These notes report only estimates from a machine-learned model of what the named methods would give, not calculations or measurements. Some random noise has been added.

With exchange and correlation described by estimated r2SCAN, the segregation energy (dopant energy at the best interface site minus that inside the semiconductor) for one Zr atom in an interstitial position in the interfacial region of Nb<sub>3</sub>Rh/Si (001) (remark: an idealized interface) is -2.6 eV.
The interfacial dopant segregation energy for the Mo_i defect at the Pb/SiGe (110) interface (remark: an idealized interface), according to estimated r2SCAN, is about -1.15 eV.
Method: estimated r2SCAN; property: interfacial segregation energy (energy at the preferred interface site, taking the semiconductor interior as zero); structure: Zr at an interstitial site located at the Si (111)/Er boundary (remark: an idealized interface); value: -0.7 eV.
Within the estimated r2SCAN approximation, the segregation energy (dopant energy at the best interface site minus that inside the semiconductor) for one Al atom in an interstitial position at the WSi<sub>2</sub>/Si (001) interface (remark: an idealized interface) takes the value about -2.4 eV.
The dopant segregation energy (positive if the dopant prefers the semiconductor interior to every interface site) that estimated r2SCAN assigns to a single Al atom replacing Si at an interface site in the ZrW<sub>2</sub>/Si (111) stack (remark: an idealized interface) is -1.0 eV.
For Sn on the Si sublattice where ScB<sub>2</sub> (relaxed from COD 1510831) meets Si (001) (remark: an idealized interface), the estimated r2SCAN dopant segregation energy is about -0.4 eV.
Result for substitutional Sn on the Si site in the interfacial region of FeB<sub>4</sub>/Si (110) (remark: an idealized interface), estimated r2SCAN level, dopant segregation energy (positive if the dopant prefers the semiconductor interior to every interface site): -0.6 eV.
The estimated r2SCAN data give the segregation energy per dopant atom for the Ta interstitial at the junction of Yb (fcc) and SiGe (110) (remark: an idealized interface) as about -1.72 eV.
Entry for the Hf_i defect at the plane of contact between Ru (hcp) and Ge (001) (remark: an idealized interface): estimated r2SCAN best-site segregation energy = -2.84 eV.
Method: estimated r2SCAN; property: dopant segregation energy; structure: an interface between Sn (white tin) and SiGe (110) containing substitutional Al on the Si site (remark: an idealized interface); value: -0.47 eV.
The estimated r2SCAN functional places the segregation energy (minimum dopant energy over interface sites minus its energy within the semiconductor) for the ScGa<sub>3</sub>/Si (110) heterointerface hosting one B atom in place of a host Si atom (remark: an idealized interface) at -1.3 eV.
Within the estimated r2SCAN approximation, the solute segregation energy (energy with the dopant at its preferred interface site less that with it in the semiconductor) for substitutional Be at the LaSi<sub>2</sub> (ThSi2 type)/SiGe (110) interface (remark: an idealized interface) takes the value -1.09 eV.
What does estimated r2SCAN give for the segregation energy (best interface site versus semiconductor bulk, negative values favour pile-up) of one N atom in an interstitial position where amorphous Al<sub>2</sub>Hf<sub>2</sub>O<sub>7</sub> meets Si (001) (remark: an idealized interface; a learned potential made the glass)? about -1.2 eV.
For Cl at an interstitial site sitting between the VN (rock salt) film and the Si (110) surface (remark: an idealized interface), estimated r2SCAN gives the segregation energy as -4.27 eV.
The estimated r2SCAN data give the interface segregation energy (referenced to the dopant inside the semiconductor, negative if the best interface site attracts it) for an interstitial Cr atom at the plane of contact between TaGe<sub>2</sub> and Si (110) (remark: an idealized interface) as -1.21 eV.
